Estimates, from a fitted model

For each compound: ML-estimated formation enthalpy per atom [eV/atom]; ML-estimated average atomic volume [Å³ per atom]; ML-estimated Young modulus [GPa]; ML-estimated highest Γ-point phonon frequency [cm⁻¹]
Lu4FeCO9 -3.1 12.03 153 1200
Sc6S -0.64 22.7 95 330
K4Ga3Pt2I12Cl9 -1.0 35.2 14.7 330
CoY2B4O10 -3.0 9.50 211 1300
SrH2PbO3 -1.7 14.11 44.7 2700
Hg3ErTl12Br21 -0.9 33.0 18.7 180
Pb3Ca5 -0.61 31.9 51 200
rhombohedral SnEr2Se4 [R-3m, no. 166] -1.6 26.9 68 200
Y2Se3 -2.1 27.8 66 220
Hg2Li -0.33 19.82 36.2 210
CsGa2ClO6 -1.3 16.59 47.5 1000
SiH2 0.06 14.55 17.4 2500
Dy0.03Hf0.97C0.96 -1.1 12.89 432 520
PrHO -2.4 14.47 129 1100
AuNaBr4 -0.74 30.3 13.5 270
Au3Ba2Rb3F16 -2.4 18.22 27.2 570